Predictions of a model fitted to DFT for materials that may not exist (not first-principles results)

Formula  Symmetry  System  Method  Result
In4Ge3Al16  #69  -  ML-r2SCAN meta-GGA  CIE 1976 lightness 94.2
CaHf5MgCu2Ag5  #164  -  ML-r2SCAN meta-GGA  lowest bulk plasmon energy 12.2 eV
Rb2RhF8  #12  -  ML-r2SCAN meta-GGA  Eb (electron polaron) 238 meV
Ca2NiGa3As4  #115  -  ML-r2SCAN meta-GGA  solar absorptance of an opaque sample 52.7 %
Ag2InSbSe4  #82  -  ML-HSE06 hybrid DFT  predicted band gap in the presence of spin-orbit coupling 1.08 eV
Au5HgSi  #123  -  ML-r2SCAN meta-GGA  imaginary part of the dielectric constant due to interband transitions at 3 eV 8.0
CaAs2S4  P1  -  ML-r²SCAN+rVV10  energy separation to the next conduction band 0.60 eV
Lu2Pb3W9S28  Cm  -  ML-r²SCAN+rVV10  Debye temperature θD from the average phonon frequency 456 K
Mg2Al6Bi  P63/mmc  -  ML-r2SCAN meta-GGA  bandwidth of hyperbolic dispersion 0.000 eV
BaTiV2O8 (0001)  #164  from the bulk band edges  ML-r2SCAN meta-GGA  CBM depth below vacuum 2.90 eV
CaNi2O3  #71  -  ML-r²SCAN shifted to the HSE06 gap  static index of refraction (electronic only) 2.07
Y2Pd4AuGa3  #115  -  ML-r2SCAN meta-GGA  imaginary part of the dielectric constant due to interband transitions at 3 eV 8.5
RbTlUCl6  P-31c  -  ML-r²SCAN+U+rVV10 shifted to the HSE06 gap  static index of refraction (electronic only) 1.67
Ta2NiBi  #38  -  ML-r2SCAN meta-GGA  solar absorptance of an opaque sample 45.0 %
Ca8CrCo12Mo3O32  #119  -  ML-r²SCAN+U  vib. free energy (50 K) 63.7 meV per atom
SrAl2S4  #70  -  ML-r²SCAN shifted to the HSE06 gap  static index of refraction (electronic only) 2.08